ML estimates for materials that may not exist:

CoO₈RbS₂ (space group No. 2) by ML-r2SCAN+U shifted to the HSE06 gap => photon energy at which the direct absorption coefficient reaches 10 μm⁻¹ 2.75 eV